Machine-learning estimates, not calculations

- LaSeF(101̄0) (P6₃/mmc)/CaCN₂(011̄2) (R3̄m) junction: ML-estimated r2SCAN+rVV10 work of separation (WoS) 0.53 J/m^2
- Te₂O₅(001) (P2₁)/ZnSiO₃(100) (C2/c) junction: ML-estimated r2SCAN+rVV10 work of separation (WoS) 1.08 J/m^2
- Pm-3m NbIr3(111) on P63mc AlN(11-20): ML-estimated r2SCAN+rVV10 (remark: this method failed a lab check: work of separation) work of separation (WoS) 2.88 J/m^2
- Ni₂In₃(011̄1) (P3̄m1)/NiAl(110) (Pm3̄m) junction: ML-estimated r2SCAN+rVV10 work of separation (WoS) 2.33 J/m^2
- MgS(100) (Fm3̄m)/K₃AuO(100) (Pm3̄m) junction: ML-estimated r2SCAN+rVV10 work of separation (WoS) 0.38 J/m^2
- NiSb(101̄0) (P6₃/mmc)/WC(112̄0) (P6̄m2) junction: ML-estimated r2SCAN+rVV10 work of separation (WoS) 2.76 J/m^2
- Hf(101̄0) (P6₃/mmc)/SnO₂(101) (P4₂/mnm) junction: ML-estimated r2SCAN+rVV10 (remark: this method failed a lab check: work of separation) work of separation (WoS) 6.01 J/m^2
- Mo₂N(001) (I4₁/amd)/HfC(100) (Fm3̄m) junction: ML-estimated r2SCAN+rVV10 work of separation (WoS) 2.37 J/m^2
- Au(100) (Fm3̄m)/AlInP₂(001) (P4̄m2) [zincblende (100)] junction: ML-estimated r2SCAN+rVV10 (remark: this method failed a lab check: work of separation) work of separation (WoS) 1.5 J/m^2
- Cu₃Au(100) (Pm3̄m)/Y₂C(101̄4) (R3̄m) junction: ML-estimated r2SCAN+rVV10 work of separation (WoS) 2.64 J/m^2
- Gd₃GaO₆(110) (Cmc2₁)/MgS(100) (Fm3̄m) junction: ML-estimated r2SCAN+rVV10 work of separation (WoS) 0.96 J/m^2
- Ir(100) (Fm3̄m)/TiO₂(110) (P4₂/mnm) junction: ML-estimated r2SCAN+rVV10 (remark: this method failed a lab check: work of separation) work of separation (WoS) 1.27 J/m^2
- ScRh₃(100) (Pm3̄m)/ThTe(111) (Pm3̄m) junction: ML-estimated r2SCAN+rVV10 work of separation (WoS) 4.28 J/m^2
- TaO₂(100) (P4₂/mnm)/TiS₃(001) (P2₁/m) junction: ML-estimated r2SCAN+rVV10 (remark: this method failed a lab check: work of separation) work of separation (WoS) 0.26 J/m^2
- Cu₃Sn(100) (Pmmn)/LaMg₃(110) (Fm3̄m) junction: ML-estimated r2SCAN+rVV10 work of separation (WoS) 2.06 J/m^2
- I41/amd Mo2N(100) on P-3m1 BaMg2P2(0001): ML-estimated r2SCAN+rVV10 (remark: this method failed a lab check: work of separation) work of separation (WoS) 1.58 J/m^2
- NiSi₂(110) (Fm3̄m)/YTaO₄(001) (P2/c) junction: ML-estimated r2SCAN+rVV10 (remark: this method failed a lab check: work of separation) work of separation (WoS) 0.67 J/m^2
- BaAg₅(101̄0) (P6/mmm)/GaAs(100) (F4̄3m) junction: ML-estimated r2SCAN+rVV10 (remark: this method failed a lab check: work of separation) work of separation (WoS) 1.49 J/m^2
- PrB₆(111) (Pm3̄m)/NdB₆(111) (Pm3̄m) junction: ML-estimated r2SCAN+rVV10 work of separation (WoS) 2.8 J/m^2
- P63/mmc Os(0001) on P6/mmm ThNi2(10-11): ML-estimated r2SCAN+rVV10 work of separation (WoS) 4.22 J/m^2
- W₂C(101) (Pbcn)/CaBr₂(100) (Pnnm) junction: ML-estimated r2SCAN+rVV10 (remark: this method failed a lab check: work of separation) work of separation (WoS) 0.95 J/m^2
- ThRh₃(100) (Pm3̄m)/TaB₂(101̄1) (P6/mmm) junction: ML-estimated r2SCAN+rVV10 work of separation (WoS) 4.72 J/m^2
- Li(110) (Im3̄m)/LaSn₃(100) (Pm3̄m) junction: ML-estimated r2SCAN+rVV10 work of separation (WoS) 1.6 J/m^2
- TbMg(110) (Pm3̄m)/AgI(110) (F4̄3m) junction: ML-estimated r2SCAN+rVV10 (remark: this method failed a lab check: work of separation) work of separation (WoS) 1.42 J/m^2
- CaF₂(110) (Fm3̄m)/Sr₃Ti₂O₇(001) (I4/mmm) junction: ML-estimated r2SCAN+rVV10 work of separation (WoS) 0.63 J/m^2
- P42/mnm RuO2(100) on Immm CsS(011): ML-estimated r2SCAN+rVV10 (remark: this method failed a lab check: work of separation) work of separation (WoS) 0.62 J/m^2
- Nb₄AlC₃(0001) (P6₃/mmc)/ZrTe(101̄0) (P6̄m2) junction: ML-estimated r2SCAN+rVV10 work of separation (WoS) 2.26 J/m^2
- Cu(111) (Fm3̄m)/Li₃P(0001) (P6₃/mmc) junction: ML-estimated r2SCAN+rVV10 (remark: this method failed a lab check: work of separation) work of separation (WoS) 1.18 J/m^2
- C-terminated antiperovskite-type Ti₃AlC(111) covered by Ag(001): ML-estimated r2SCAN+rVV10 (remark: this method has passed no lab check, and failed one on pairs that react) interfacial cleavage energy 2.39 J/m^2
- PdGe(011) (Pnma)/Sr(0001) (P6₃/mmc) junction: ML-estimated r2SCAN+rVV10 work of separation (WoS) 2.16 J/m^2
- MgTiO₃(0001) (R3̄)/HfO₂(110) (Fm3̄m) junction: ML-estimated r2SCAN+rVV10 work of separation (WoS) 1.55 J/m^2
- InF₃(101̄4) (R3̄c)/ZnSiN₂(010) (Pna2₁) junction: ML-estimated r2SCAN+rVV10 work of separation (WoS) 2.08 J/m^2